Surrogate-model predictions

| Compound | Space group | System | Method | Remark | Result |
|---|---|---|---|---|---|
| monoclinic HfO2 | P21/c | interstitial Co next to interstitial Fe | ML-predicted HSE06 | shallow levels aren't counted | transition level (5+/4+) above E_v 1.34 eV |
| diamond cubic silicon | - | H interstitial defect next to a vanadium interstitial defect | estimated HSE06 | shallow levels aren't counted | donor level (1+/0) above E_v 0.65 eV |
| wurtzite gallium(III) nitride | - | vacancy-C pair (V_Ga–C_i) | estimated HSE06 | shallow levels aren't counted | double donor level (2+/1+) above E_v 0.38 eV |
| hafnon (hafnium orthosilicate) | - | Ni-Zn pair (Ni_Si–Zn_Hf) | ML-estimated HSE06 | shallow levels aren't counted | acceptor level (0/1−) above E_v 1.22 eV |
| cubic scandia | Ia-3 | Sc-Cu pair (Sc_O–Cu_i) | estimated HSE06 | - | complex binding energy (energy released on pairing) for (Sc_O–Cu_i)^2+ from Sc_O^1+ + Cu_i^1+ 0.8 eV |
| α-quartz germania | - | Sr-Ti pair (Sr_Ge–Ti_Ge) | ML-estimated HSE06 | - | complex binding energy (energy released on pairing) for (Sr_Ge–Ti_Ge)^1- from Sr_Ge^1- + Ti_Ge^0 0.58 eV |
| 4H-silicon carbide | P63mc | Cl-N pair (Cl_C–N_C) | surrogate HSE06 | - | complex binding energy (energy released on pairing) for (Cl_C–N_C)^1- from Cl_C^1- + N_C^1+ + e⁻ 0.82 eV |
| wurtzite zinc(II) oxide | - | Co hopping between interstitial positions, charge state 0 | ML-predicted HSE06 | - | migration barrier 0.53 eV |
| β-gallium(III) oxide | - | diffusion of the I_O-V_O complex, charge state +1 | ML-estimated HSE06 | - | migration barrier 3.86 eV |
| IGZO | P2/m | Nb-vacancy pair (Nb_In–V_In), an ordered alloy | ML-HSE06 | - | complex binding energy (energy released on pairing) for (Nb_In–V_In)^2+ from Nb_In^2+ + V_In^0 0.74 eV |
| SnO2 | P42/mnm | Ti migration by the interstitial mechanism, rutile, charge +1 | ML-r2SCAN | - | migration barrier 0.96 eV |
| monoclinic zirconium dioxide | P21/c | C-Mg pair (C_Zr–Mg_Zr) | estimated HSE06 | - | complex binding energy (energy released on pairing) for neutral pair from neutral constituents 1.3 eV |